Estimates for ideal, clean interfaces

According to ML-r2SCAN+rVV10, Sn(110)/Ti2InN(0001) has a separation work of 3.24 J m-2. According to ML-r2SCAN+rVV10, V(110) bonded to C49-structured TiSi2(001) (remark: this method has passed no lab check, and failed one on pairs that react) has an ideal work of separation (W_sep) of 4.16 J m-2. At the ML-r2SCAN+rVV10 level, Ni3Si(110)/Ni3C(01-12) shows a separation work of 4.55 J m-2. According to ML-r2SCAN+rVV10, Pnma NiGe(001) on F-43m AgI(100) (remark: this method failed a lab check: work of separation) has a separation work of 0.65 J m-2.